Learned estimates of DFT results for real and hypothetical materials.

ZrB₂ (10-11) (P6/mmm) on top of RbTmO₂ (10-14) (R-3m) was studied in ML-r2SCAN+rVV10 (remark: this method failed a lab check), where its work of separation equals 1.1 J/m².
Within ML-r2SCAN+rVV10, F-43m DyNiSb(100) on Fd-3m C(110) (remark: this method failed a lab check) is found to have a work of separation of 2.9 J/m².
Within ML-r2SCAN+rVV10, I41/amd YSi2(001) on I4/mcm TlInSe2(100) (remark: this method failed a lab check) is found to have a work of separation of 0.5 J/m².
Within ML-r2SCAN+rVV10, Nb₂AlC (0001) (P6₃/mmc) on top of ZrSiO₄ (100) (I4₁/amd) (remark: this method failed a lab check) is found to have a work of separation of 2.0 J/m².
Within ML-r2SCAN+rVV10, Au (111) (Fm-3m) on top of BaMoO₄ (001) (I4₁/a) (remark: this method failed a lab check) is found to have a work of separation of 0.5 J/m².
Within ML-r2SCAN+rVV10, RbLuS₂ (10-14) (R-3m) on top of LaCuO₂ (01-12) (R-3m) (remark: this method failed a lab check) is found to have a work of separation of 0.8 J/m².
Within ML-r2SCAN+rVV10, CdGeAs₂ (101) (I-42d) on top of SnO₂ (101) (P4₂/mnm) (remark: this method failed a lab check) is found to have a work of separation of 1.0 J/m².
Within ML-r2SCAN+rVV10, HfH₂ (112) (I4/mmm) on top of C (100) (Fd-3m) (remark: this method failed a lab check) is found to have a work of separation of 4.0 J/m².
TaNi₂ (110) (I4/mmm) on top of Si (100) (Fd-3m), lattice match 2 was studied in ML-r2SCAN+rVV10 (remark: this method failed a lab check), where its work of separation equals 3.5 J/m².
Within ML-r2SCAN+rVV10, MgBr₂ (0001) (P-3m1) on top of La₄Ti₃O₁₂ (10-14) (R-3) (remark: this method failed a lab check) is found to have a work of separation of 0.3 J/m².
ZnCr₂O₄ (110) (Fd-3m) on top of Bi₂O₂Se (103) (I4/mmm) was studied in ML-r2SCAN+rVV10 (remark: this method failed a lab check), where its work of separation equals 1.4 J/m².
C2/m Ni3Sn4(001) on P21/c LaTaO4(100) was studied in ML-r2SCAN+rVV10 (remark: this method failed a lab check), where its work of separation equals 0.8 J/m².